Formula; Space group; System; Functional; Surface energy σ [J/m^2]
orthorhombic CaSiAs₂; P2₁2₁2₁; (011) slab; ML-r2SCAN+U; 0.66
MnNi2RhN; P4/mmm; (101) surface; ML-DFT-r2SCAN; 1.93
monoclinic Ni₇Si; P2₁/m; (401) slab; ML-DFT-r2SCAN; 2.13
trigonal K₂Tl₅In₅Ga₂Pt₆; P3̄m1; (011̄1) slab; ML-r2SCAN+rVV10; 0.66
tetragonal Zr₅AuTe₄; I4/mmm; (101) slab; ML-DFT-r2SCAN; 0.81
orthorhombic NbCl₂H₂; Immm; (112) slab; ML-r2SCAN+rVV10; 0.24
TlTa2Po4; Pmc21; (100) surface; ML-DFT-r2SCAN; 0.16
sodalite-type Li₄Al₃Ge₃O₁₂Br; -; (110) slab; ML-DFT-r2SCAN; 1.22
tetragonal CdZn₃Se₄; I4̄2m; (001) slab; ML-r2SCAN+rVV10; 0.66
monoclinic NaAsP₂O₈; C2/m; (201̄) slab; ML-DFT-r2SCAN; 0.54
monoclinic BaAg₂In₃; C2/m; (010) slab; ML-DFT-r2SCAN; 0.66
hexagonal Ba₂NaSrBeAs₃; P6₃/m; (112̄0) slab; ML-r2SCAN+rVV10; 0.71